Compound & Space group & Case & Functional & Remark & Result \\
\hline
Mo3N4B2 & Cmmm & - & ML-r²SCAN & - & predicted electronic band gap 0.0 eV \\
ZnSnF$_4$ & P$\bar{1}$ & - & ML-r2SCAN and r2SCAN+rVV10 & - & high-frequency dielectric constant 3.3 \\
arsenic trisulfide & C2/m & As-on-S antisite (As$_{\mathrm{S}}$) & ML-r2SCAN+rVV10 with HSE06 band edges & further charges may be stable & acceptor ionization energy (0/−) 0.6 eV \\
Sc3Ni5B6C & P-3m1 & (01-12) surface & ML-r²SCAN & - & energy of adsorption of HCOO (r²SCAN meta-GGA) -3.3 eV \\
potassium oxide(100) surface & Pnma & from the bulk band edges & ML-r²SCAN & - & IP 1.8 eV \\
CaLaCoFeO$_6$ & Pc & - & ML-r2SCAN+U & without LO-TO splitting & highest-frequency Γ mode without LO–TO splitting 621 1/cm \\
C$_{10}$H$_{10}$ClNO$_3$ & P$\bar{1}$ & - & ML-HSE06 & - & formation energy per atom -0.3 eV per atom \\
Ca$_6$TcO$_8$ & Fm$\bar{3}$m & O self-interstitial (O$_{\mathrm{i}}$) & an ML model of the study of a defect (r2SCAN, against HSE06's band edges) & further charges may be stable & defect formation energy at mid-gap under the most favorable growth conditions 2.2 eV \\
Ca9Y6Se6S14 & P1 & - & ML-r2SCAN+rVV10 & - & elastic shear modulus 33 GPa \\
Cs$_3$YZrZnSb$_4$(10$\bar{1}$) surface & P1 & - & ML-r²SCAN & - & IP 2.9 eV \\
Sr3As3N7 & P2/c & - & ML-r²SCAN & - & ε(0) 16 \\
glassy Si$_{18.2}$Y$_{13.5}$Al$_{4.7}$O$_{63.6}$ & - & - & ML-r²SCAN & a learned potential made the glass & formation energy -3.3 eV per atom \\
Ir$_4$Sn$_7$Ge(211) surface & P$\bar{4}$3m & - & ML-r²SCAN & - & work function Φ 4.5 eV \\
crystalline W$_3$Ag–a-Al$_2$O$_3$ interface, with 2 interfacial O atoms per nm² & - & - & ML-r²SCAN & a learned potential made the glass; this method failed a lab check & gate electrode EWF 4.4 eV \\
Ca3SmRhO6 & R-3c & Ca migration by the vacancy mechanism, charge: 2, path: the easiest & ML-HSE06 on a learned potential's paths & - & activation barrier for hopping 1.3 eV \\
HfGa2 on Ge(110) & - & - & ML-r2SCAN with HSE06 band edges & this method failed a lab check & n-type barrier height 0.4 eV \\
Si(TeO$_3$)$_2$(011) surface & P2$_1$/c & from the bulk band edges & ML-r²SCAN & - & IP 6.9 eV \\
single-layer α-In$_2$Se$_3$ (octahedral In down) in contact with TiN(110) & - & - & ML-r2SCAN+rVV10 with HSE06 band edges & this method failed a lab check & n-type barrier height -0.1 eV \\
Na(110)/SiC(11$\bar{2}$0) (4H structure) & - & - & ML-r2SCAN+rVV10 & this method failed a lab check & work of separation W$_{sep}$ 1.3 J/m² \\
NiP$_4$F$_{12}$ & I$\bar{4}$3m & - & ML-r²SCAN & - & average linear thermal expansivity at T = 300 K 29 ×10⁻⁶ K⁻¹ \\
BaCs$_{2}$Se$_{4}$U & No. 10 & - & ML-r2SCAN+rVV10 & - & bulk modulus B 31 GPa \\
amorphous As27Ga4Te60Se9 & - & - & an ML model of a learned potential & - & dens. 5.4 g/cm^3 \\
CsLiSO$_3$·2H$_2$O & Cm & - & ML-HSE06 & - & predicted electronic band gap 6.0 eV \\
crystalline Hf$_3$WC$_4$–a-HfO$_2$ interface & - & - & ML-r²SCAN & a learned potential made the glass; this method failed a lab check & gate electrode EWF 4.0 eV \\